NbGe2 (10-10) contact to AgLaOS (001), lattice match 2 | ML-r²SCAN+rVV10 with HSE06 band edges (remark: this method failed a lab check) | φ_Bn 1.0 eV